Rough figures, taken from calculations and perturbed at random

β-Si3N4 (space group P63/m), C on N's site next to O on N's site by approximate HSE → binding energy (positive = bound) for C_N⁻¹ + O_N⁺¹ ⇌ (C_N-O_N)⁰ 0.88 eV
diamond cubic Si, Clᵢ-C_Si complex by approximate HSE (remark: the host may rearrange around C_Si–Cl_i(0)) → binding energy (positive = bound) for neutral defects 1.13 eV
monoclinic ZrO2 (space group P21/c), Ca on Zr's site next to Si on Zr's site by approximate HSE (remark: some electrons of Ca_Zr–Si_Zr(-3) may be the host's own) → binding energy (positive = bound) for Ca_Zr⁻² + Si_Zr⁻¹ ⇌ (Ca_Zr-Si_Zr)⁻³ 0.11 eV
wurtzite GaN (space group P63mc), Mg on Ga's site next to Sc on Ga's site by approximate HSE → binding energy (positive = bound) for neutral defects 0.34 eV
HfO2 (space group Pca21), Zr on Hf's site next to interstitial O by approximate HSE (remark: the host may rearrange around Zr_Hf–O_i(+2); the host may rearrange around O_i(+2)) → binding energy (positive = bound) for Zr_Hf⁰ + Oᵢ⁺² ⇌ (Zr_Hf-Oᵢ)⁺² 0.09 eV
monoclinic Ga₂O₃, Ge_Ga-Al_Ga complex by approximate HSE → binding energy (positive = bound) for neutral defects -0.1 eV
C (space group Fd-3m), B on C's site next to Sn on C's site by approximate HSE → binding energy (positive = bound) for B_C⁻¹ + Sn_C⁰ + 2 h⁺ ⇌ (B_C-Sn_C)⁺¹ 2.74 eV
diamond-cubic Ge (space group Fd-3m), Si on Ge's site next to interstitial Li by approximate HSE → binding energy (positive = bound) for neutral defects -0.07 eV